Predictions of a model fitted to DFT for materials that may not exist (not first-principles results)

Calculations on the (01-15) surface of Ti3Mo4C3O5 in R-3m with ML-DFT-r2SCAN yield a work function of 4.21 eV.
With ML-DFT-r2SCAN, we obtain for the (001) surface of HfNbC2 in I41/amd a work function of 3.50 eV.